Estimates, from a fitted model

For each compound: ML-estimated atomic volume [Å³/atom]; ML-estimated characteristic Debye temperature [K]; ML-estimated linear thermal expansion coefficient [ppm/K]
Hg19BiAs10IBr18 is 29, 120, 30
YMg2Cu8.46Nb0.54 is 14.7, 330, 15
BaIr9Ge4 is 15.8, 260, 9
GeNi5 is 11.2, 410, 13
Tm0.25Er0.75InO3 is 13.5, 410, 9
Zr2PO4F5 is 13.8, 410, 7.3
Li4H2BS3 is 15.1, 350, 25
NaH5Si3S2O is 16.5, 280, 20
Ca2MnSi2O7 is 13.0, 500, 9
H6SnIn4Cl2N2 is 17.1, 190, 22
NaV2CoH2O8 is 11.1, 430, 15
Ca6Co3N5 (P42mc, no. 105) is 17.0, 430, 14
Rb3AsSe3 is 36, 140, 31
Yb3Si2Pd2 is 20, 230, 13
EuMnSiF (P4/nmm, no. 129) is 17.8, 320, 16
La2Cu2SiO7 is 12.5, 430, 10
Rb2NaErH6 (Fm-3m) is 16.8, 290, 26
Y0.92Sm0.08Ni0.78Bi2.08 is 25, 190, 14
Sr3Gd2Ni2PtO10 is 13.1, 370, 11
Rb2ZnAgN5S5C5 is 22, 180, 23
K3Mg2As5O16 is 14.1, 410, 13
Pd5CoSe (P4/mmm, no. 123) is 14.9, 260, 14
PrCo2Al2C is 14.8, 410, 10
RuHO2 is 8.4, 520, 9
LaC0.5F0.5MoSSe is 19.8, 280, 11
LiGdSb4O12 is 12.1, 460, 7.2
Tl7Ag36S22 is 21, 150, 22
K3GdAs2O8 is 16.0, 330, 21
Au2CdSiSe4 is 25, 160, 10
Yb6Cl7 is 27, 200, 25
BaPH3O5 is 11.6, 330, 21
Sc2H5P3O10 is 11.9, 430, 13